Source of all values: a machine-learned model estimating the named method's output, not calculations or measurements. Some random noise has been added.

Note that the estimated r²SCAN segregation energy (minimum dopant energy over interface sites minus its energy within the semiconductor) for an extra nitrogen atom between lattice sites sitting between the NbIr film and the SiGe(100) surface (remark: an idealized interface) is -2.6 eV.
Note on indium substituting for Si where Er₅Si₃ (Mn5Si3 type) meets SiGe(100) (remark: an idealized interface): bulk-to-interface segregation energy with estimated r²SCAN is about -1.2 eV.
The estimated r²SCAN result for the minimum segregation energy (interface minus semiconductor interior, at the most favourable site) of phosphorus on a host lattice site at the interface of aluminum on SiGe(110) (remark: an idealized interface) is about -1.0 eV.
For the minimum segregation energy (interface minus semiconductor interior, at the most favourable site) for the boron-on-Ge substitution where Ni₃Ge (Cu3Au type) meets germanium(110) (remark: an idealized interface), the estimated r²SCAN value is -0.4 eV.
